A fitted model's guesses for real and hypothetical materials:

ML-DFT (r2SCAN) gives MgTiFe5Co4Rh [P-3m1] a ρ_calc of 7.7 g/cm^3.
ML-DFT (r2SCAN) gives cubic MgZn2O4 [Fd-3m] a ρ_calc of 4.8 g/cm^3.
ML-HSEsol gives triclinic ordered Al0.25In0.5Ga0.25AgTe2 [P1] a ρ_calc of 5.9 g/cm^3.
ML-r2SCAN+rVV10 predicts that hexagonal Er6MnTe2 [P-62m] has a ρ_calc of 9 g/cm^3.
ML-DFT (r2SCAN) predicts that tetragonal Sr2Os3AlSi4 [P-4m2] has a ρ_calc of 8.1 g/cm^3.
ML-DFT (r2SCAN) predicts that orthorhombic ordered CuSe0.75S0.25 [Pmn21] has a ρ_calc of 5.6 g/cm^3.
ML-DFT-PBEsol predicts that tetragonal Zr9Ti2VZn3In6 [P-4m2] has a ρ_calc of 7.5 g/cm^3.
ML-DFT (r2SCAN) predicts that stannite Cu2MgSnSe4 has a ρ_calc of 5.0 g/cm^3.
ML-DFT (r2SCAN) predicts that rhombohedral ordered RuGe0.4375Si0.5625 [R3] has a ρ_calc of 9.0 g/cm^3.
ML-DFT (r2SCAN) gives monoclinic YMg3Ti5 [P21/m] a ρ_calc of 3.5 g/cm^3.
ML-DFT (r2SCAN) gives monoclinic Sr8LuThO20 [C2] a ρ_calc of 5.5 g/cm^3.
ML-r2SCAN+rVV10 predicts that Sr3SnCl8 [I4/mmm] has a ρ_calc of 3.3 g/cm^3.
ML-DFT (r2SCAN) predicts that monoclinic Sr3PbSc2As2O12 [P2/c] has a ρ_calc of 5.9 g/cm^3.
ML-r2SCAN+U predicts that orthorhombic CaNiCoO(VO4)2 [Fmm2] has a ρ_calc of 4.2 g/cm^3.
ML-r2SCAN+rVV10 gives Fr2GeI2Cl4 [I4/mmm] a ρ_calc of 4.8 g/cm^3.
ML-DFT (r2SCAN) gives tetragonal Ni6GeAs [P4/mmm] a ρ_calc of 9 g/cm^3.
ML-DFT (r2SCAN) predicts that ScCrBeGe2 [I-4m2] has a ρ_calc of 5.3 g/cm^3.
ML-DFT (r2SCAN) gives Zn6InCoPt12 [Pmn21] a ρ_calc of 16 g/cm^3.
ML-DFT (r2SCAN) predicts that Hf5Zn2Al5 [C2/m] has a ρ_calc of 9.1 g/cm^3.
ML-r2SCAN+rVV10 predicts that rhombohedral Ba6Ca4SnSb9S4 [R-3m] has a ρ_calc of 4.9 g/cm^3.
ML-DFT (r2SCAN) gives tetragonal MoNi2Ga9 [P4/mmm] a ρ_calc of 7.5 g/cm^3.
ML-DFT (r2SCAN) gives AgPdAuIn2 [P4/nmm] a ρ_calc of 11 g/cm^3.
ML-DFT (r2SCAN) gives Sr2Pd3O8 [R-3m] a ρ_calc of 5.7 g/cm^3.
ML-BEEF-vdW gives hexagonal Zr7Pt3 [P63mc] a ρ_calc of 10 g/cm^3.